These calculated values have been blurred a little, so none is exact

Compound, Symmetry, Case, Theory, Remark, Result
monoclinic HfO2, P21/c, F on O's site next to In on Hf's site, approximate HSE, -, (+/0) charge transition level below the CBM 4.78 eV
gallium(III) nitride, -, Be-In pair (Be_Ga–In_Ga), approximate HSE, -, association energy for neutral defects (isolated defects minus complex) 0.14 eV
silicon carbide, P6₃mc, "migration of the Hf interstitial, 4H, charge state 0", approximate r²SCAN, "The lowest form's or the saddle's largest moves, in the smaller cell and then in HSE06, add up to over 0.8 Å, so HSE06's value is less sure", migration energy for two-dimensional diffusion in the (0 0 1) plane 1.65 eV
hexagonal lanthana, -, vacancy-vacancy pair (V_La–V_O), approximate HSE, the host may rearrange around v_La–v_O(+2); a lower state of v_La–v_O(+2) may be missing; the host may rearrange around v_La–v_O(+1), (2+/+) charge transition level above the VBM 1.04 eV